Machine-learning estimates, not calculations

Calculations on Pm-3m Ni3Si(110) on F-43m SiGe(110) with ML-r2SCAN+rVV10 (remark: this method failed a lab check: work of separation) yield an ideal work of separation (W_sep) of 4.01 J/m².
Calculations on I41/amd YSi2(103) on I4/mmm Sr2TiO4(001) with ML-r2SCAN+rVV10 (remark: this method failed a lab check: work of separation) yield an ideal work of separation (W_sep) of 0.88 J/m².